tetragonal Au4GeSi3Sr2 (P-4m2, tetragonal) was studied in ML-r²SCAN, where its maximum ρλ over the transport axes equals 22.3 ×10⁻¹⁶ Ω m². Within ML-r²SCAN, tetragonal CrMoTa2 (P4/mmm, tetragonal) is found to have a maximum ρλ over the transport axes of 12.6 ×10⁻¹⁶ Ω m². orthorhombic OsRh2Y3 (Cmmm, orthorhombic) was studied in ML-r²SCAN, where its maximum ρλ over the transport axes equals 16.2 ×10⁻¹⁶ Ω m². Ba3Au (I4/mcm) was studied in ML-r²SCAN, where its maximum ρλ over the transport axes equals 46.9 ×10⁻¹⁶ Ω m². VRh4Ti2 (R-3m) was studied in ML-r²SCAN, where its maximum ρλ over the transport axes equals 23.6 ×10⁻¹⁶ Ω m². Within ML-r²SCAN, IrPtAl (P63/mmc) is found to have a maximum ρλ over the transport axes of 20.0 ×10⁻¹⁶ Ω m². tetragonal Ag4ScSr5 (P4/mmm, tetragonal) was studied in ML-r²SCAN, where its maximum ρλ over the transport axes equals 35.5 ×10⁻¹⁶ Ω m². Within ML-r²SCAN, Gd5Pd2Sb (I4/mcm) is found to have a maximum ρλ over the transport axes of 38.7 ×10⁻¹⁶ Ω m². Within ML-r²SCAN, BaScRuAs2 (I-4m2) is found to have a maximum ρλ over the transport axes of 48.9 ×10⁻¹⁶ Ω m². Within ML-r²SCAN, tetragonal Sn2Sr3Te2 (I4/mmm, tetragonal) is found to have a maximum ρλ over the transport axes of 378 ×10⁻¹⁶ Ω m². monoclinic In3La3Mg (C2/m, monoclinic) was studied in ML-r²SCAN, where its maximum ρλ over the transport axes equals 71 ×10⁻¹⁶ Ω m². tetragonal Pd3RhY4 (P4/mmm, tetragonal) was studied in ML-r²SCAN, where its maximum ρλ over the transport axes equals 11.7 ×10⁻¹⁶ Ω m². Within ML-r²SCAN, monoclinic AlHfNb4Ni4ScV (Cm, monoclinic) is found to have a maximum ρλ over the transport axes of 28.3 ×10⁻¹⁶ Ω m². orthorhombic Ba5LaZn6 (Cmmm, orthorhombic) was studied in ML-r²SCAN, where its maximum ρλ over the transport axes equals 22.7 ×10⁻¹⁶ Ω m². Within ML-r2SCAN+rVV10, hexagonal Al3Co2NiSn9 (P-62m, hexagonal) is found to have a maximum ρλ over the transport axes of 26.9 ×10⁻¹⁶ Ω m². trigonal Al2In6LaMg6Ni4S2 (P3m1, trigonal) was studied in ML-r²SCAN, where its maximum ρλ over the transport axes equals 112 ×10⁻¹⁶ Ω m².